According to ML-r2SCAN meta-GGA, a dilute Sn solute in W (Pm-3n) has a solution energy relative to the elemental solute of 1.64 eV. According to ML-r2SCAN meta-GGA, a dilute Cu dopant in Au (gold) (Fm-3m) has a solution energy relative to the elemental solute of 0.02 eV. At the ML-r2SCAN meta-GGA level, a dilute Pd dopant in face-centered tetragonal indium metal shows a solution energy relative to the elemental solute of -0.47 eV. At the ML-r2SCAN meta-GGA level, a dilute Mo dopant in Fe (elemental iron) (P63/mmc) shows a solution energy relative to the elemental solute of 0.32 eV. At the ML-r2SCAN meta-GGA level, a dilute Sn dopant in Co (cobalt metal) (P6/mmm) shows a solution energy relative to the elemental solute of 0.72 eV. According to ML-r2SCAN meta-GGA, a dilute Cr dopant in Zr (zirconium) (P63/mmc) has a solution energy relative to the elemental solute of 0.77 eV. At the ML-r2SCAN meta-GGA level, a dilute Ni dopant in face-centered cubic platinum shows a solution energy relative to the elemental solute of -0.39 eV. According to ML-r2SCAN meta-GGA, a dilute Ru solute in Al (Fm-3m) has a solution energy relative to the elemental solute of -1.84 eV. At the ML-r2SCAN meta-GGA level, a dilute Y dopant in Rh (metallic rhodium) (Fm-3m) shows a solution energy relative to the elemental solute of -1.12 eV. At the ML-r2SCAN meta-GGA level, a dilute W dopant in Mn (elemental manganese) (I-43m) shows a solution energy relative to the elemental solute of 0.30 eV. At the ML-r2SCAN meta-GGA level, a dilute P dopant in Cu (copper) (P63/mmc) shows a solution energy relative to the elemental solute of 0.09 eV. At the ML-r2SCAN meta-GGA level, a dilute Bi dopant in Zn (zinc metal) (P63/mmc) shows a solution energy relative to the elemental solute of 1.40 eV. According to ML-r2SCAN meta-GGA, a dilute Cu dopant in Sn (elemental tin) (Im-3m) has a solution energy relative to the elemental solute of 0.71 eV. At the ML-r2SCAN meta-GGA level, a dilute Au dopant in Ru (elemental ruthenium) (P63/mmc) shows a solution energy relative to the elemental solute of 1.45 eV. According to ML-r2SCAN meta-GGA, a dilute Y solute in Si (I41/amd) has a solution energy relative to the elemental solute of 0.38 eV. At the ML-r2SCAN meta-GGA level, a dilute Bi dopant in Hf (hafnium metal) (P63/mmc) shows a solution energy relative to the elemental solute of -0.21 eV. At the ML-r2SCAN meta-GGA level, a dilute La solute in Ir (Fm-3m) shows a solution energy relative to the elemental solute of 1.77 eV. At the ML-r2SCAN meta-GGA level, a dilute Mn solute in Ba (Im-3m) shows a solution energy relative to the elemental solute of 0.96 eV. At the ML-r2SCAN meta-GGA level, a dilute Si dopant in Nb (columbium) (Im-3m) shows a solution energy relative to the elemental solute of -1.10 eV.